However they are worded, all statements below give machine-learned estimates of the named method's results, not calculations or measurements. Some random noise has been added.

The surrogate r2SCAN result for the interfacial work of separation of the Nb(110)/TiN(110) interface with 2.3 atoms of silicon per square nanometre (remark: not checked against measurements) is 3.6 J/m2.
In the case of a substitutional carbon atom at the interface of a-Sc0.6La0.4O1.5 on Si(001) (remark: an idealized interface; a learned potential made the glass), the bulk-to-interface segregation energy from surrogate r2SCAN is -1.2 eV.
For a system consisting of an extra oxygen atom between lattice sites at the plane of contact between La3In and Si(001) (remark: an idealized interface), the surrogate r2SCAN interfacial dopant segregation energy is -1.5 eV.
If you need the impurity-modified work of separation for Sn(100) bonded to ReB2(11-20) with 1.2e15 atoms/cm² of sulfur in between (remark: this method has passed no lab check, and failed one on pairs that react), surrogate r2SCAN+rVV10 gives about 0.39 J/m2.
The dopant segregation energy (best interface site relative to the semiconductor interior, negative if the interface is preferred) that surrogate r2SCAN assigns to an extra gold atom between lattice sites at the junction of Ta5B6 and Si(110) (remark: an idealized interface) is -2.56 eV.
If surrogate HSE06 is used for a vacancy whose nearest neighbours include four B in diamond cubic Si with interstitial zinc attached, the resulting interstitial binding energy (relative to the existing neutral cluster and a distant neutral interstitial, positive if bound) is 4.2 eV.
The bulk-to-interface transfer energy (dopant energy at the best interface site minus that in the semiconductor) that surrogate r2SCAN assigns to gold at an interstitial site at the junction of ZrGe and Ge(001) (remark: an idealized interface) is -2.7 eV.
With exchange and correlation described by surrogate HSE06, the pair binding energy (positive if bound) for neutral pair from neutral constituents for Se on O's site next to interstitial Na in cubic Sc2O3 (Ia-3) is -0.1 eV.
Surrogate HSE06 binding energy of the complex (energy cost of separating the pair) for neutral defects for a Cu–Mn defect pair (Cu_i–Mn_Ge) in α-Ge: 1.66 eV.
Checked the surrogate r2SCAN interfacial work of separation (both surfaces relaxed, impurity retained by the one that binds it more strongly) for an interface holding sulfur at an areal density of 3.3 nm^-2 between Pd(111) and SrSnO3(001) (remark: not checked against measurements) and got 0.60 J/m2.
Entry for the Zr_i defect trapped by a vacant site bordered by three Se in substitutional positions in diamond cubic Si (Fd-3m): surrogate HSE06 interstitial detachment energy (cost of moving the added interstitial far from the cluster, all species neutral) = about 2.3 eV.
In the case of the F_i–Cd_Si pair in zinc-blende SiGe (alloy with ordered site occupancy), the binding energy (positive means attraction) for neutral defects from surrogate HSE06 is 1.1 eV.
Our surrogate HSE06 estimate of the binding energy Eb (positive means attraction) for neutral defects for O substituting for P complexed with O at an interstitial site in GaP is 1.4 eV.
Question: For C on O's site next to interstitial H in rutile SnO2 (P42/mnm), what is the association energy (isolated defects minus complex) for neutral pair from neutral constituents in surrogate HSE06? Answer: 2.40 eV.
For interstitial silver placed at the Gd5Si3-on-Ge(111) interface (remark: an idealized interface), the surrogate r2SCAN segregation energy (energy change on moving the dopant from inside the semiconductor to its most stable interface site) is -3.2 eV.
Within the surrogate HSE06 approximation, the complex binding energy (neutral defects, positive if bound) for the O–Co complex (O_P–Coᵢ) in zinc blende InP (F4̄3m) takes the value 1.0 eV.
